Approximate values from a learned model for real and hypothetical materials (not calculations):

[ML-DFT-r2SCAN] FeInTeO₆ (P321), one indium and one iron atom with their lattice sites swapped, charge: 0: defect formation energy E_form of a closely spaced antisite pair = 0.38 eV
[ML-r2SCAN+U] Ni₃MoO₆ (P3̄m1), one nickel and one molybdenum atom with their lattice sites swapped, charge: 0: defect formation energy E_form of a closely spaced antisite pair = 3.10 eV